{"formula": "ErOI", "sg": "P4/nmm", "case": "I and Er on each other's sites, charge: 0", "xc": "ML-r2SCAN", "formation energy of a close antisite pair [eV]": 8.76}
{"formula": "LaAgAl", "sg": "Imm2", "case": "Ag and Al on each other's sites, charge: 0", "xc": "ML-r2SCAN", "formation energy of a close antisite pair [eV]": 0.19}
{"formula": "LaPtAl3", "sg": "No. 107", "case": "(Al_Pt + Pt_Al) defect complex, charge: 0", "xc": "ML-r2SCAN", "formation energy of a close antisite pair [eV]": 0.64}
{"formula": "Hf2V2C3", "sg": "No. 12", "case": "interchange of one V atom and one Hf atom, charge: 0", "xc": "ML-r2SCAN", "formation energy of a close antisite pair [eV]": 2.15}
{"formula": "ZnGa2P2S", "sg": "No. 31", "case": "(S_Zn + Zn_S) defect complex, charge: 0", "xc": "ML-r²SCAN+rVV10", "formation energy of a close antisite pair [eV]": 4.84}
{"formula": "LaZr3Au4CN3", "sg": "R3m", "case": "Au and La on each other's sites, charge: 0", "xc": "ML-r²SCAN+rVV10", "formation energy of a close antisite pair [eV]": 3.77}
{"formula": "ScAlN2", "sg": "No. 33", "case": "(Al_Sc + Sc_Al) defect complex, charge: 0", "xc": "ML-r2SCAN", "formation energy of a close antisite pair [eV]": -0.05}
{"formula": "K3AsO4", "sg": "No. 15", "case": "(K_As + As_K) defect complex, charge: 0", "xc": "ML-r2SCAN", "formation energy of a close antisite pair [eV]": 5.56}
{"formula": "La3Rh2Au3Na", "sg": "No. 194", "case": "(Rh_Na + Na_Rh) defect complex, charge: 0", "xc": "ML-r2SCAN", "formation energy of a close antisite pair [eV]": 1.26}
{"formula": "TiRh3", "sg": "No. 217", "case": "(Rh_Ti + Ti_Rh) defect complex, charge: 0", "xc": "ML-r2SCAN", "formation energy of a close antisite pair [eV]": 1.50}
{"formula": "Dy2S3", "sg": "No. 166", "case": "(Dy_S + S_Dy) defect complex, charge: 0", "xc": "ML-r²SCAN+rVV10", "formation energy of a close antisite pair [eV]": 8.44}
{"formula": "InAl7Sb8", "sg": "No. 118", "case": "(Al_In + In_Al) defect complex, charge: 0", "xc": "ML-r2SCAN", "formation energy of a close antisite pair [eV]": -0.12}